## Cs1 Dy1 Te3 Zn1 in Cmcm, (021) surface
ML-r2SCAN+rVV10 results
remark: 4f levels left out
predicted E_gap at the surface: 1.63 eV

## Be2 Er1 P1 S7 Zn4 in Cc, 300 K
ML-r²SCAN results
median group velocity of heat-carrying phonons: 2.58 km/s